These calculated values have been blurred a little, so none is exact

| compound | case | functional | remark | result |
|---|---|---|---|---|
| monoclinic ZrO2 | In on Zr's site | approximate HSE06 | the host may rearrange around In_Zr(+1) | transition level above valence band (+1/0) 0.44 eV |
| m-HfO2 | complex of one Ti atom in place of a host Hf atom and a single S atom replacing O at nearest-neighbour separation | approximate HSE06 | - | position of the -1/-2 level above the VBM 5.47 eV |
| zinc-blende SiGe | one P atom in place of a host Ge atom adjacent to the Si monovacancy, an ordered alloy | approximate HSE06 | at or just beyond a band edge in HSE06 | -2/-3 charge-state transition energy above the VBM 1.12 eV |
| 4H-SiC | aluminum replacing a silicon atom next to magnesium substituting for silicon | approximate HSE06 | - | ε(-2/-3) − E_V 2.04 eV |